Formula & Symmetry & Case & Functional & κL (isotopically pure) [W/(m·K)] \\
\hline
orthorhombic barium magnesium bromide (BaMgBr4) & Cmc21, No. 36 & T = 300 K & ML-r²SCAN & 0.51 \\